Values estimated by a neural network for materials that may not exist

We ran ML-r2SCAN+rVV10 on ReO3-type ScF3 (100) grown on orthorhombic SrBi2Ta2O9 (100) (remark: this method failed a lab check) and found that its work of separation is 1.48 J/m². We ran ML-r2SCAN+rVV10 on P4/nmm BaZrN2(001) on Fm-3m YSb(100) (remark: this method failed a lab check) and found that its work of separation is 0.69 J/m².